Estimates, from a fitted model

# ML-estimated minimum direct gap [eV]; ML-estimated microhardness [GPa]; ML-estimated band gap [eV]
Ag1.98Rb0.02BiCl5, 3.57 0.413 2.84
Be0.8Mn0.2O, 5.27 9.5 5.62
Cd0.9Cu0.1O, 1.65 4.23 2.23
AgHoSrSe3, 2.40 1.71 2.17
GeS0.75Se0.25, 1.47 1.45 1.46
CrGe4P4 (space group No. 1), 0.81 5.7 0.69
Gd0.25Sc0.75N, 1.64 16.4 1.20
Be2BaAs2 (space group No. 62), 1.25 4.67 1.03
MnCu2SiTe4, 1.39 2.57 1.36
Ga0.1Al0.9As, 2.30 5.8 2.25
Ni0.03Zn0.97O, 2.92 4.74 3.33
K0.5Cs0.5RhS2, 1.87 3.02 1.40
Sc0.95Al0.05CuS2, 2.14 3.43 1.95
Rb2PdN2, 1.87 2.24 1.26
SnLuAgTe3, 0.89 1.41 0.59
In3CaKO6, 3.78 6.2 3.45